1. La (001) on top of BaF2 (110): ML-r2SCAN+rVV10 (remark: this method failed a lab check) Young's contact angle 100 °
2. Ir (111) on top of AlN (11−20): ML-r2SCAN+rVV10 (remark: this method failed a lab check) Young's contact angle 100 °
3. Nb (110) on top of NbB (010): ML-r2SCAN+rVV10 (remark: this method failed a lab check) Young's contact angle 32 °
4. Ga (010) on top of TaN-terminated Ta2N (10−11): ML-r2SCAN+rVV10 (remark: this method failed a lab check) Young's contact angle 49 °